tetragonal Ba10In2SbAu8 in P-4m2, no. 115 was studied in ML-r2SCAN, where its plasma frequency equals 2.45 eV.
Within ML-r2SCAN, the Vac(Mg)× defect in tetragonal Zn2VTa3Mg3Ba2 in P4mm, no. 99 (Mg-rich limit) is found to have a formation energy of 1.23 eV.
An isolated Cu impurity in alpha-Al was studied in ML-r2SCAN, where its heat of solution from its element equals -0.09 eV.
tetragonal ZrSr2O4(110) in P4_122, no. 91 (from the bulk band edges) was studied in ML-r2SCAN, where its ionization potential equals 4.78 eV.
A neutral Ru vacancy in RuIrTe6 in P-1 (Ru-rich) was studied in ML-r2SCAN, where its formation energy equals 1.18 eV.
Within ML-r2SCAN, the Ag host with H solute at T = 850 K is found to have a free energy of segregation to grain boundaries of 0.01 eV.
Within ML-r²SCAN+rVV10, a SrBi2O4(100) [C2/m]/InBr(010) [Cmcm] stack (remark: this method failed a lab check) is found to have a work of separation of 0.29 J/m².
β-YbLaS3 was studied in ML-r2SCAN, where its mean linear thermal expansion at 300 K equals 10.7 ppm/K.
monoclinic Rb2KRhC6N6(010) in P2_1/c, no. 14 (from the bulk band edges) was studied in ML-HSE06, where its ionization potential equals 8.85 eV.
Within ML-r2SCAN, tetragonal GaNbHf2 in P4/mmm, no. 123 is found to have a plasma frequency of 4.70 eV.
monoclinic MgNa2Ge3O8 in P2_1, no. 4 was studied in ML-HSE06 (remark: without LO-TO splitting), where its highest zone-center phonon equals 923 cm-1.
The Mg(In) defect in orthorhombic InBe2CuS4 in Pmn2_1, no. 31 was studied in ML-r²SCAN with HSE06 band edges (remark: further charges may be stable), where its transition level above valence band (0/-1) equals 0.28 eV.
a film of TiPdGe on InP(100) was studied in ML-r2SCAN, where its interface energy equals 0.46 J/m².
Within ML-r²SCAN with hybrid band edges, Ge with an Y0.8Hf0.2O0.97N0.42 overlayer (remark: a learned potential made the glass; this method failed a lab check) is found to have an electron barrier of 1.88 eV.
a film of MoAl5 on Ge(110) was studied in ML-r2SCAN, where its interface energy equals 1.07 J/m².